compound & space group & functional & ideal PCE at 0.5 μm absorber thickness (direct transitions only) [%] \\
\hline
K2Pt(SeN)4I2 & P21/c & ML-r2SCAN shifted to the HSE06 gap & 16.3 \\
KBr$_2$I & Cm, No. 8 & ML-r2SCAN+rVV10 shifted to the HSE06 gap & 5.8 \\
Pt$_2$V$_{12}$Mg$_3$O$_{37}$ & P2$_1$/c, No. 14 & ML-r2SCAN shifted to the HSE06 gap & 5.0 \\
TcCa$_2$LaH$_8$ & P-3m1, No. 164 & ML-r2SCAN shifted to the HSE06 gap & 15.2 \\